# Surrogate-model predictions for possibly hypothetical materials (not simulated directly)

Calculations on 55Ta2O5–45GeO2 glass (mol%) with ML-r²SCAN+rVV10 (remark: a learned potential made the glass) yield a material density of 6.52 g/cm3. With ML-r²SCAN+rVV10, we obtain for 65.3WO3–32.7ZrO2–2Al2O3 glass (mol%) (remark: a learned potential made the glass) a material density of 5.38 g/cm3. With ML-r²SCAN+rVV10, we obtain for amorphous Hf62B31Cu7 oxide (remark: a learned potential made the glass) a material density of 7.42 g/cm3. Calculations on amorphous Fe63P12Si25 with ML-r2SCAN meta-GGA (remark: a learned potential made the glass) yield a material density of 6.52 g/cm3. Calculations on amorphous In68Zn20Ga12 oxide with ML-r²SCAN+rVV10 (remark: a learned potential made the glass) yield a material density of 6.52 g/cm3. With ML-r2SCAN meta-GGA, we obtain for Co34H22Pb24Fe20 glass (remark: a learned potential made the glass) a material density of 8.84 g/cm3. Calculations on 26.6In2O3–36.7HfO2–36.7ZnO glass (mol%) with ML-r²SCAN+rVV10 (remark: a learned potential made the glass) yield a material density of 7.43 g/cm3. Calculations on 80.2ZrO2–19.8Bi2O3 glass (mol%) with ML-r²SCAN+rVV10 (remark: a learned potential made the glass) yield a material density of 6.60 g/cm3. Calculations on amorphous Co76B11W4La9 with ML-r2SCAN meta-GGA (remark: a learned potential made the glass) yield a material density of 8.59 g/cm3. Calculations on 55Al2O3–34.1BaO–10.9SiO2 glass (mol%) with ML-r²SCAN+rVV10 (remark: a learned potential made the glass) yield a material density of 3.61 g/cm3. With ML-r²SCAN+rVV10, we obtain for amorphous Sn76Ga14In10 oxide (remark: a learned potential made the glass) a material density of 6.49 g/cm3. With ML-r²SCAN+rVV10, we obtain for Si0.56Mg0.25B0.11Ca0.08O0.791N0.55 glass (remark: a learned potential made the glass) a material density of 2.74 g/cm3. Calculations on glassy Co74Al11B7Cr8 with ML-r2SCAN meta-GGA (remark: a learned potential made the glass) yield a material density of 7.76 g/cm3. Calculations on glassy Ta79Ni21 with ML-r2SCAN meta-GGA (remark: a learned potential made the glass) yield a material density of 15.36 g/cm3. Calculations on Si18Hf4Sb9Te69 glass with ML-r²SCAN+rVV10 (remark: a learned potential made the glass) yield a material density of 5.06 g/cm3. Calculations on 65.8TiO2–31.5Ta2O5–2.7Nb2O5 glass (mol%) with ML-r²SCAN+rVV10 (remark: a learned potential made the glass) yield a material density of 5.96 g/cm3.